Crystal	Space group	System	Method	Remark	Result
SrLa$_{2}$Si$_{3}$Au$_{18}$	Cm	-	ML-DFT-r2SCAN	-	bulk modulus 107 GPa
C$_{9}$H$_{12}$O$_{3}$S	C222$_{1}$	-	ML-r2SCAN+rVV10	-	predicted band gap 4.25 eV
FrLiPbS$_{2}$	C2/m	(31$\bar{3}$)-oriented surface	ML-r2SCAN+rVV10	-	ionization energy 3.93 eV
Cs$_{8}$Pd$_{4}$C$_{7}$NO$_{24}$	P1	-	ML-DFT-r2SCAN	-	formation energy -1.46 eV per atom
LuNi2O5	P-1	-	ML-r2SCAN+U	-	predicted band gap 0.52 eV
GaSb/In$_{0.125}$Al$_{0.875}$As$_{0.375}$Sb$_{0.625}$ heterojunction, pseudomorphic on In$_{0.25}$Al$_{0.75}$Sb(001)	-	-	ML-HSE06 with spin–orbit coupling	this method failed a lab check	hole barrier from the first layer into the second 0.48 eV
β-Al$_{0.25}$In$_{0.5}$Ga$_{1.25}$O$_{3}$/β-(In$_{x}$Ga$_{1-x}$)$_{2}$O$_{3}$ (x = 0.125) heterojunction, pseudomorphic on β-Ga$_{2}$O$_{3}$(001)	-	-	an ML model of a dielectric-dependent hybrid with spin–orbit coupling	this method failed a lab check	hole barrier from the first layer into the second 0.17 eV
Pt(110)/Sr$_{2}$NBr(10$\bar{1}$4) interface	-	-	ML-r2SCAN+rVV10	this method failed a lab check	work of separation 2.15 J/m²